## InAl2Sb3 (Cc), substitutional Cu on the In site
ML-r2SCAN+rVV10 with HSE06 band edges results
remark: further charges may be stable
(0/-) charge transition level above the VBM: 0.13 eV

## CaMg5Bi4 (P3m1), substitutional Ni on the Mg site
ML-r2SCAN+rVV10 with HSE06 band edges results
remark: further charges may be stable
(0/-) charge transition level above the VBM: 0.10 eV